Approximate values from a learned model for known or invented materials:

monoclinic Br1 C1 F3 (P2₁/c, No. 14); ML-r2SCAN+rVV10 (remark: without LO-TO splitting); top zone-centre optical mode 1375 cm⁻¹
monoclinic Li2 O11 Ta4 (C2/c, No. 15); ML-r2SCANh (remark: without LO-TO splitting); top zone-centre optical mode 947 cm⁻¹
trigonal Cl6 Cr1 Tl1 V1 (P3̄1c, No. 163); ML-r2SCAN+U (remark: without LO-TO splitting); top zone-centre optical mode 340 cm⁻¹
orthorhombic Ca1 Cr2 O10 S3 Sc3 (P2₁2₁2₁, No. 19); ML-r²SCAN (remark: without LO-TO splitting); top zone-centre optical mode 925 cm⁻¹
hexagonal Be1 Ge1 Ti1 (P6₃/mmc, No. 194); ML-r²SCAN (remark: without LO-TO splitting); top zone-centre optical mode 650 cm⁻¹
tetragonal Dy5 F7 S4 (I4/mmm, No. 139); ML-r2SCAN+rVV10 (remark: without LO-TO splitting); top zone-centre optical mode 457 cm⁻¹
triclinic Co2 O14 P4 Sr1 (P1̄, No. 2); ML-r2SCAN+U (remark: without LO-TO splitting); top zone-centre optical mode 1230 cm⁻¹
monoclinic Mo2 Ni1 O7 (C2, No. 5); ML-r2SCAN+U (remark: without LO-TO splitting); top zone-centre optical mode 968 cm⁻¹
rhombohedral Be1 C1 O3 (R3̄c, No. 167); ML-LDA (remark: without LO-TO splitting); top zone-centre optical mode 1479 cm⁻¹
orthorhombic Ni2 Si1 Ta1 (Pnma, No. 62); ML-r²SCAN (remark: without LO-TO splitting); top zone-centre optical mode 423 cm⁻¹
rhombohedral Cd1 Ru2 S3 Se1 Si1 (R3, No. 146); ML-r²SCAN (remark: without LO-TO splitting); top zone-centre optical mode 477 cm⁻¹
monoclinic S4 Sn3 (P2₁, No. 4); ML-r2SCAN+rVV10 (remark: without LO-TO splitting); top zone-centre optical mode 321 cm⁻¹
hexagonal B3 S6 Sc1 (P6̄c2, No. 188); ML-r2SCAN+rVV10 (remark: without LO-TO splitting); top zone-centre optical mode 965 cm⁻¹
orthorhombic ordered MnIn₀.₅Ga₀.₅CoS₄ (Pnma, No. 62); ML-r²SCAN (remark: without LO-TO splitting); top zone-centre optical mode 389 cm⁻¹
RbAlSe2 (C2/c); ML-r2SCAN+rVV10 (remark: without LO-TO splitting); top zone-centre optical mode 431 cm⁻¹
orthorhombic Lu4 S9 Sr3 (Cmm2, No. 35); ML-r2SCAN0 (remark: without LO-TO splitting); top zone-centre optical mode 358 cm⁻¹
triclinic Cu8 O4 S9 Se3 Sn4 Sr4 (P1, No. 1); ML-r2SCAN+rVV10 (remark: without LO-TO splitting); top zone-centre optical mode 581 cm⁻¹
orthorhombic Al5 As3 S3 (Pmm2, No. 25); ML-HSEsol (remark: without LO-TO splitting); top zone-centre optical mode 502 cm⁻¹
LuBO3 (C2/c); ML-PBE0 (remark: without LO-TO splitting); top zone-centre optical mode 1182 cm⁻¹
orthorhombic RbMnCl₃·2H₂O (Pcca, No. 54); ML-r2SCAN+U (remark: without LO-TO splitting); top zone-centre optical mode 3715 cm⁻¹
monoclinic Bi1 Rb1 S2 (C2/c, No. 15); ML-r²SCAN (remark: without LO-TO splitting); top zone-centre optical mode 301 cm⁻¹
monoclinic ordered Ba₄.₅Ca₀.₅MgTe₆ (P2₁/c, No. 14); ML-r2SCAN+rVV10 (remark: without LO-TO splitting); top zone-centre optical mode 231 cm⁻¹
TiIr3 (P-3m1); ML-r²SCAN (remark: without LO-TO splitting); top zone-centre optical mode 242 cm⁻¹
trigonal Bi10 Ga10 Se3 (P3̄, No. 147); ML-r²SCAN (remark: without LO-TO splitting); top zone-centre optical mode 225 cm⁻¹